Surrogate-model predictions for materials that may not exist (not simulated directly).

[ML-HSE06 hybrid DFT] Ca2MgIrO6 (I4/m): predicted minimum vertical gap between the valence and conduction bands = 1.74 eV
[ML-HSE06 hybrid DFT] Tl2Al2Bi2O7 (P-3m1): predicted minimum vertical gap between the valence and conduction bands = 3.70 eV
[ML-HSE06 hybrid DFT] YMoO4 (Cmm2): predicted minimum vertical gap between the valence and conduction bands = 1.77 eV
[ML-HSE06 hybrid DFT] BaMgCrF7 (P21/c): predicted minimum vertical gap between the valence and conduction bands = 5.92 eV